Estimates from a network trained on simulations.

We ran ML-r2SCAN on Na3Y(PO4)2 (space group C2/m) (at 300 K) and found that its isotopically pure κ$_{ph}$ is 1.42 W/(m·K). We ran ML-r2SCAN on potassium yttrium telluride (KYTe$_{2}$) (space group R3, rhombohedral) and found that its lattice contribution to the thermal conductivity at 300 K (directional average, single isotope per element, r2SCAN + BTE) is 2.04 W/(m·K). We ran ML-r2SCAN on ordered K$_{1.75}$Rb$_{0.25}$MgH$_{4}$ (space group R-3, rhombohedral) (at 300 kelvin) and found that its isotopically pure κ$_{ph}$ is 2.53 W/(m·K). We ran ML-r2SCAN on AuInHfF6 (space group Cm) (at 300 K) and found that its isotopically pure κ$_{ph}$ is 1.12 W/(m·K). When aluminum vanadium oxide (AlVO$_{4}$) (space group Cmcm, orthorhombic) is calculated with ML-r2SCAN, the lattice contribution to the thermal conductivity at 300 K (directional average, single isotope per element, r2SCAN + BTE) is 21.4 W/(m·K). We ran ML-r2SCAN+rVV10 on zinc gallium selenide (ZnGa$_{2}$Se$_{4}$) (space group I-4, tetragonal) (at 300 kelvin) and found that its isotopically pure κ$_{ph}$ is 9.1 W/(m·K). When lithium erbium fluoride (LiErF$_{4}$) (space group P3, trigonal) (temperature: 300) is calculated with ML-r2SCAN, the lattice contribution to the thermal conductivity at 300 K (directional average, single isotope per element, r2SCAN + BTE) is 3.4 W/(m·K). When InLa$_{9}$Ge$_{3}$S$_{21}$ (space group Pnma, orthorhombic) is calculated with ML-r2SCAN+rVV10, the lattice contribution to the thermal conductivity at 300 K (directional average, single isotope per element, r2SCAN + BTE) is 1.32 W/(m·K). We ran ML-r2SCAN on potassium gallium telluride (K$_{3}$GaTe$_{3}$) (space group P2$_{1}$/c, monoclinic) and found that its lattice contribution to the thermal conductivity at 300 K (directional average, single isotope per element, r2SCAN + BTE) is 0.34 W/(m·K). When aluminum tantalum tungsten oxide (AlTaW$_{2}$O$_{8}$) (space group P2/c, monoclinic) (at 300 kelvin) is calculated with ML-r2SCAN+U, the isotopically pure κ$_{ph}$ is 10.8 W/(m·K). When BaAgNbSe4 (space group P21/m) (at 300 K) is calculated with ML-r2SCAN, the isotopically pure κ$_{ph}$ is 0.42 W/(m·K). When yttrium zinc oxide (Y$_{2}$ZnO$_{4}$) (space group Fd-3m, cubic) (at 300 kelvin) is calculated with ML-r2SCAN+rVV10, the isotopically pure κ$_{ph}$ is 8.0 W/(m·K). When cesium barium niobium oxide (CsBa$_{3}$NbO$_{6}$) (space group R-3c, rhombohedral) (at 300 kelvin) is calculated with ML-r2SCAN, the isotopically pure κ$_{ph}$ is 2.35 W/(m·K). We ran ML-r2SCAN+rVV10 on MnPr$_{2}$Li$_{2}$S$_{2}$Br$_{8}$ (space group Pm, monoclinic) and found that its lattice contribution to the thermal conductivity at 300 K (directional average, single isotope per element, r2SCAN + BTE) is 0.76 W/(m·K). We ran ML-r2SCAN on SrB$_{4}$O$_{7}$ (space group Pmn2$_{1}$, orthorhombic) (at 300 kelvin) and found that its isotopically pure κ$_{ph}$ is 13.5 W/(m·K). We ran ML-r2SCAN+U on ordered Sr$_{0.875}$Ca$_{0.125}$MnIrO$_{6}$ (space group P2$_{1}$/m, monoclinic) (at 300 kelvin) and found that its isotopically pure κ$_{ph}$ is 4.1 W/(m·K).